Machine-learning estimates for real and hypothetical materials

According to ML-r²SCAN, Cd solute in Pt at 850 K has a free energy of grain boundary segregation of -0.18 eV.
According to ML-r²SCAN, Be solute in Al at 500 K has a free energy of grain boundary segregation of -0.38 eV.
At the ML-r²SCAN level, Be solute in Pt at 900 K shows a free energy of grain boundary segregation of -0.36 eV.
At the ML-r²SCAN level, Sr solute in Ni at 750 K shows a free energy of grain boundary segregation of -2.17 eV.
At the ML-r²SCAN level, I solute in Mo at 650 K shows a free energy of grain boundary segregation of -1.73 eV.
At the ML-r²SCAN level, H solute in Ir at 750 K shows a free energy of grain boundary segregation of -0.55 eV.
At the ML-r²SCAN level, Fe solute in Ag at 900 K shows a free energy of grain boundary segregation of -0.10 eV.
According to ML-r²SCAN, Br in Al at 400 K has a free energy of grain boundary segregation of -1.65 eV.
At the ML-r²SCAN level, Ba solute in Al at 750 K shows a free energy of grain boundary segregation of -2.21 eV.
At the ML-r²SCAN level, S solute in Ru at 450 K shows a free energy of grain boundary segregation of -1.70 eV.
According to ML-r²SCAN, Tc solute in Cu at 800 K has a free energy of grain boundary segregation of -0.29 eV.
At the ML-r²SCAN level, P solute in Ir at 500 K shows a free energy of grain boundary segregation of -1.80 eV.